## amorphous (SiO$_2$)$_{0.746}$(ZnO)$_{0.173}$(Y$_2$O$_3$)$_{0.081}$
ML-r2SCAN+rVV10 results
remark: a learned potential made the glass
E$_{form}$: -2.93 eV/atom